| Compound | Symmetry | Functional | ε″ (interband, 5 eV) |
|---|---|---|---|
| Sc2Pd3Bi3 | Pmmm | ML-r2SCAN+rVV10 | 8.5 |
| Bi3Rh | Im-3 | ML-r2SCAN+rVV10 | 6.52 |
| Cu2Mg2SrGe2 | R-3m | ML-r2SCAN | 6.93 |
| Al3ErCa3P2 | P-62m | ML-r2SCAN | 6.78 |
| Hf3NiGa10 | Pmmm | ML-r2SCAN | 11.1 |
| Ca2Sc4Ge3P | Cmcm | ML-r2SCAN | 7.74 |
| PdIr3Au3 | P21/c | ML-r2SCAN | 5.41 |
| Sn2Ir4La3As2 | R-3 | ML-r2SCAN | 9.4 |
| Sc3YTb8P12 | I4/mmm | ML-r2SCAN+rVV10 | 8.6 |
| ZnMg6Ba2 | C2/m | ML-r2SCAN | 1.80 |
| GaPt2 | P3m1 | ML-r2SCAN | 7.73 |
| Al2Ir6Sr | P4/mmm | ML-r2SCAN | 6.44 |
| LaGe8Si4 | I4/mmm | ML-r2SCAN | 9.5 |
| AuMg3Y4 | P4/mmm | ML-r2SCAN | 5.18 |
| HfIrPdGe | I-4m2 | ML-r2SCAN | 13.3 |
| SrAg9Sn2 | R-3m | ML-r2SCAN | 3.74 |
| Ag14Al3Mg2Ge4Se | P-3m1 | ML-r2SCAN | 4.24 |
| AgIn3Sr3 | P-31m | ML-r2SCAN | 3.73 |
| VWO3 | P4/mmm | ML-r2SCAN+U | 3.22 |
| ScAu3In4 | P4/mmm | ML-r2SCAN | 4.28 |
| Ga3Cu4Rh2Si | P-4m2 | ML-r2SCAN | 9.2 |
| Ba2CaMg4Pt3 | P-4m2 | ML-r2SCAN+rVV10 | 3.74 |
| InCa2BaSe4 | I-42m | ML-r2SCAN+rVV10 | 6.85 |
| Pb4SbTe5 | Immm | ML-r2SCAN+rVV10 | 2.35 |